MoW2PtO3(170) surface [Cmcm, No. 63]
functional: ML-r²SCAN
WF: 4.72 eV

tetragonal LiBO2, Mg_B, under the most favorable growth conditions for the defect
functional: ML-r2SCAN with HSE06 band edges
remark: further charges may be stable
defect formation energy E^f for a mid-gap Fermi level: 0.18 eV

AlSb(001) covered by Ni3Sn4
functional: ML-r²SCAN
γ_int: 0.72 J/m2

BaSnO3(110) [Pm-3m]/TiPtSn(100) [F-43m] interface
functional: ML-r2SCAN+rVV10
remark: this method failed a lab check
W_sep: 2.24 J/m2

Co3Ni(211) surface [Pm-3m, No. 221]
functional: an ML model of the study of adsorption in HSE06+D4 (starting from r2SCAN's structures)
ΔE_ads of F (HSE06-D4): -0.99 eV

Au(001) on Ti2N(111) (anti-rutile structure)
functional: ML-r2SCAN+rVV10
remark: this method failed a lab check
W_sep: 2.93 J/m2

BaHg2Se3 [Imm2, No. 44]
functional: ML-HSE06
estimated band-gap energy: 1.00 eV

Y2TaNbO8 [P-1, No. 2], Y_Nb + Nb_Y antisite pair, charge: 0
functional: ML-r²SCAN
antisite pair formation energy (nearby sites): 1.45 eV